A fitted model's guesses for materials that may not exist:

* In₀.₄₃₇₅Ga₀.₅₆₂₅As₀.₂₅P₀.₇₅/Hg₀.₁₈₇₅Zn₀.₈₁₂₅S₀.₆₈₇₅Se₀.₁₂₅Te₀.₁₈₇₅ interface on a (001) ZnTe substrate: ML-HSE06 with spin–orbit coupling (remark: this method failed a lab check) conduction band offset of Hg₀.₁₈₇₅Zn₀.₈₁₂₅S₀.₆₈₇₅Se₀.₁₂₅Te₀.₁₈₇₅ with respect to In₀.₄₃₇₅Ga₀.₅₆₂₅As₀.₂₅P₀.₇₅ 0.05 eV
* MgSSe (18.75% Se)/In₀.₃₁₂₅Al₀.₆₈₇₅As₀.₃₁₂₅P₀.₆₈₇₅ interface on a (001) GaAs substrate: ML-HSE06 with spin–orbit coupling (remark: this method failed a lab check) conduction band offset of In₀.₃₁₂₅Al₀.₆₈₇₅As₀.₃₁₂₅P₀.₆₈₇₅ with respect to MgS₀.₈₁₂₅Se₀.₁₈₇₅ -0.28 eV